Calculated results with some random noise added

Calculations on the P–vacancy complex (P(Te)–Va(Te)) in CdTe with approximate hybrid DFT (HSE06) yield an association energy (positive if bound) for neutral defects of 0.96 eV. Calculations on the Hf–F complex (Hf(In)–F(i)) in ZnGaInO4 (P2/m) (modeled as an ordered alloy) with approximate hybrid DFT (HSE06) (remark: Hf_In–F_i can rearrange into a lower defect; F_i can rearrange into a lower defect) yield an association energy (positive if bound) for neutral defects of 2.28 eV. With approximate DFT (r2SCAN), we obtain for P migration by the vacancy mechanism in TiSi2 (Fddd) (C54, on Si's site, paired with a vacancy of Si) a migration energy barrier along the [1 0 0] direction of 1.31 eV. Calculations on the Al–P complex (Al(Si)–P(Si)) in 3C-SiC (F-43m) with approximate hybrid DFT (HSE06) (remark: Al_Si(0) may not be converged) yield an association energy (positive if bound) for neutral defects of 2.2 eV. Calculations on the F–Ga complex (F(O)–Ga(Sn)) in tetragonal SnO with approximate hybrid DFT (HSE06) yield an association energy (positive if bound) for F(O)• + Ga(Sn)• -> (F(O)–Ga(Sn))•• of -0.07 eV. Calculations on Au(i) migration in monoclinic HfO2 (P2_1/c) (1- charge state) with approximate DFT (r2SCAN) (remark: The r2SCAN search in 96 sites also met a path whose top is at only about 1.6 eV) yield a migration energy in the (1 0 0) plane of 1.87 eV. With approximate DFT (r2SCAN), we obtain for Sn migration by the interstitial mechanism in Sc2O3 (Ia-3) (bixbyite, charge +4) a migration barrier for 3D percolation of 2.67 eV. With approximate hybrid DFT (HSE06), we obtain for the F–vacancy complex (F(O)–Va(Mg)) in MgO an association energy (positive if bound) for Fermi energy at mid-gap of 1.33 eV. With approximate hybrid DFT (HSE06), we obtain for the Li–Zn complex (Li(Ga)–Zn(Ga)) in GaN an association energy (positive if bound) for Li(Ga)′ + Zn(Ga)′ -> (Li(Ga)–Zn(Ga))′′ of -0.29 eV. Calculations on P on S's site next to W on Mo's site in 2H-MoS2 (P63/mmc) with approximate hybrid DFT (HSE06) yield an association energy (positive if bound) for neutral defects of -0.46 eV. With approximate DFT (r2SCAN), we obtain for Pt migration by the interstitial mechanism in Si3N4 (P63/m) (β-phase, charge 0) a migration energy barrier along the [0 0 1] direction of 0.93 eV. With approximate hybrid DFT (HSE06), we obtain for the N–P complex (N(P)–P(In)) in InP an association energy (positive if bound) for N(P)× + P(In)•• -> (N(P)–P(In))•• of 0.11 eV. With approximate hybrid DFT (HSE06), we obtain for the Ga–N complex (Ga(Al)–N(O)) in α-Al2O3 (R-3c) a (+2/+1) CTL above the VBM of 0.94 eV. With approximate hybrid DFT (HSE06), we obtain for the Ge–vacancy complex (Ge(Al)–Va(Al)) in AlN (remark: v_Al can rearrange into a lower defect) an association energy (positive if bound) for Ge(Al)• + Va(Al)′ -> (Ge(Al)–Va(Al))× of 1.09 eV. Calculations on a Ga-for-Sn substitution in rutile SnO2 (P4_2/mnm) with approximate hybrid DFT (HSE06) yield a (0/-1) CTL above the VBM of 0.27 eV. With approximate hybrid DFT (HSE06), we obtain for the B–H complex (B(Ge)–H(i)) in zinc-blende Si0.5Ge0.5 (F-43m) (modeled as an ordered alloy) an association energy (positive if bound) for Fermi energy at the valence band edge of 1.11 eV. Calculations on the Nb–P complex (Nb(W)–P(Se)) in 2H-WSe2 (P6_3/mmc) with approximate hybrid DFT (HSE06) yield an association energy (positive if bound) for Nb(W)′ + P(Se)× -> (Nb(W)–P(Se))′ of -0.76 eV. Calculations on Ag(i) migration in ZnSe (1+ charge state) with approximate hybrid DFT (HSE06) yield a migration barrier for 3D percolation of 0.05 eV. Calculations on Fe(i) migration in ordered ferroelectric Hf0.5Zr0.5O2 (Pc) (neutral charge state, unpaired electrons: 2) with approximate hybrid DFT (HSE06) yield a migration energy barrier along the [1 0 0] direction of 2.13 eV. Calculations on the Al–Y complex (Al(Si)–Y(Hf)) in HfSiO4 (I4_1/amd) with approximate hybrid DFT (HSE06) (remark: the host may rearrange around Al_Si–Y_Hf(+1)) yield an association energy (positive if bound) for Al(Si)• + Y(Hf)× -> (Al(Si)–Y(Hf))• of 1.05 eV. Calculations on the C–H complex (C(i)–H(i)) in Si with approximate hybrid DFT (HSE06) yield an association energy (positive if bound) for C(i)× + H(i)• -> (C(i)–H(i))• of 2.75 eV. Calculations on the Ge–Sr complex (Ge(Zr)–Sr(Zr)) in monoclinic ZrO2 with approximate hybrid DFT (HSE06) (remark: the host may rearrange around Ge_Zr–Sr_Zr(0); the host may rearrange around Sr_Zr(0)) yield an association energy (positive if bound) for neutral defects of 1.21 eV. Calculations on the Al–Mg complex (Al(B)–Mg(B)) in h-BN (P6_3/mmc) with approximate hybrid DFT (HSE06) (remark: Al_B–Mg_B(+1) has rearranged away from the named sites; Al_B–Mg_B(0) has rearranged away from the named sites) yield a (+1/0) CTL above the VBM of 0.46 eV. Calculations on Sb(i) migration in hexagonal La2O3 (P-3m1) (5+ charge state) with approximate hybrid DFT (HSE06) yield a migration energy in the (0 0 1) plane of 1.57 eV.